## CuAlO₂ (copper aluminum oxide) (space group P6₃/mmc, hexagonal), hydrogen interstitial defect (Hᵢ)
ML-HSE06 results
remark: further charges may be stable
transition level above valence band (+1/0): 0.76 eV

## monolayer BiOBr on Al(110)
ML-r2SCAN+rVV10 results
unrelaxed work of separation: 0.31 J/m²

## Gd8CoAl7O24 (space group P-1)
ML-HSE06 results
estimated band gap: 4.78 eV

## amorphous Si93Al7 oxynitride with 25% N
ML-r2SCAN+rVV10 results
remark: a learned potential made the glass
formation energy: -2.40 eV/atom

## BaZn₂Se₃ (space group P-3m1, trigonal), barium-on-zinc antisite defect (Ba_Zn), in the growth that favours it most
ML-r2SCAN with HSE06 band edges results
remark: further charges may be stable
formation energy with Fermi level in mid gap: 1.70 eV

## ScNi2BiB2O10 (space group I4/m)
ML-r2SCAN results
shear modulus: 99 GPa

## C₁₆H₁₄CuO₆ (space group P2₁/c, monoclinic), (011)-oriented surface, from the bulk band edges
ML-r2SCAN+rVV10 results
ionization energy: 5.41 eV

## junction between Ga₀.₆₂₅Al₀.₃₇₅N and In₀.₀₆₂₅Al₀.₇₅Ga₀.₁₈₇₅N on ZnO(0001)
ML-HSE06 with spin–orbit coupling results
remark: this method failed a lab check
hole barrier from the first layer into the second: 0.18 eV

## Sr₃Sn₂As₄ (space group P2₁/c, monoclinic), silicon incorporated on the arsenic sublattice (Si_As), in the growth that favours it most
ML-r2SCAN+rVV10 with HSE06 band edges results
remark: further charges may be stable
formation energy with Fermi level in mid gap: 1.41 eV

## PbMn₂F₆ (space group Cmce, orthorhombic)
ML-HSE06 results
estimated band gap: 4.77 eV

## BeInAlSiN₄ (space group Pc, monoclinic), (010)-oriented surface
ML-r2SCAN results
ionization energy: 5.36 eV

## Zn₂AlO₂N (space group Cmc2₁, orthorhombic), lithium incorporated on the zinc sublattice (Li_Zn)
ML-HSE06 results
remark: further charges may be stable
transition level above valence band (0/-1): 1.31 eV

## La₂OSe₂ (space group Ibam, orthorhombic), (011)-oriented surface
ML-r2SCAN results
ionization energy: 5.41 eV

## RbKIn₂Cl₄ (space group P1, triclinic)
ML-r2SCAN+rVV10 results
mean electron effective mass: 0.77 m_e

## Ba₇FeSi₁₆ (space group P4/mbm, tetragonal)
ML-r2SCAN results
phonon-limited resistivity at 300 K: 146 μΩ cm

## HgMoN₂ (space group P6₃/mmc, hexagonal)
ML-r2SCAN+rVV10 results
estimated band gap: 0.00 eV

## a-Ta₀.₄₉W₀.₂₇Ge₀.₂₄O₂.₅₁₅
ML-r2SCAN+rVV10 results
remark: a learned potential made the glass
Young's modulus: 60 GPa

## RbDy₂O₂ (space group I4/mmm, tetragonal), (103)-oriented surface
ML-PBEsol results
surface energy: 0.46 J/m2

## LaMgAgGa (space group F-43m, cubic)
ML-r2SCAN results
formation energy: -0.38 eV/atom

## a-Ga₀.₅₂Si₀.₂₅In₀.₂₃O₁.₆₂₅
ML-r2SCAN+rVV10 results
remark: a learned potential made the glass
formation energy: -2.20 eV/atom

## bilayer ScOBr
ML-r2SCAN+rVV10 results
remark: this method failed a lab check
work of separation: 0.213 J/m²

## TaIr (space group Fmm2, orthorhombic), Irᵢ migration, path: the easiest
ML-r2SCAN on a learned potential's paths results
migration barrier: 0.80 eV

## InGe₂S (space group P-3m1, trigonal), (10-13)-oriented surface
ML-r2SCAN results
ionization energy: 5.06 eV

## HfRuF₈ (space group P2₁/c, monoclinic)
ML-r2SCAN+rVV10 results
formation energy: -2.98 eV/atom

## Pt₂S₃ (platinum sesquisulfide) (space group R-3m, rhombohedral)
ML-r2SCAN+D4 results
shear modulus: 35.3 GPa

## SrIrO₄ (space group P-1, triclinic), oxygen-on-iridium antisite defect (O_Ir)
ML-DD-RSH-CAM results
remark: further charges may be stable
transition level above valence band (+1/0): 1.47 eV

## ZrTaGe₂Sb₂ (space group P4mm, tetragonal)
ML-r2SCAN results
shear modulus: 85 GPa

## HfGa₆SnSe₁₈ (space group P1, triclinic)
ML-HSE06 results
electronic permittivity: 7.39

## Sr19CrO20 (space group P-4m2)
ML-PBEsol+U, on the structure from r2SCAN+U results
electronic permittivity: 3.82

## Ga2ScN3 (space group Cmc21)
ML-r2SCAN results
mean electron effective mass: 0.52 m_e

## C₉H₁₆N₃O₂P (space group P2₁, monoclinic)
ML-r2SCAN+rVV10 results
mean electron effective mass: 6.4 m_e

## Zn₂GaSbS₂ (space group P3m1, trigonal)
ML-r2SCAN results
estimated band gap: 0.17 eV